{"formula": "La3Hf4Cu15P12", "sg": "#42", "xc": "ML-DFT-r2SCAN", "formation energy [eV atom⁻¹]": -0.72}
{"formula": "Pd7In", "sg": "Fm-3m", "xc": "ML-DFT (LDA)", "rigidity modulus [GPa]": 54}
{"formula": "GeIrSe", "sg": "#14", "xc": "ML-r2SCANh", "formation energy [eV atom⁻¹]": -0.54}
{"formula": "Pd3B (001)/SrAs (10-10)", "xc": "ML-r2SCAN+rVV10 with HSE06 band edges", "remark": "this method failed a lab check", "n-type SBH [eV]": 0.07}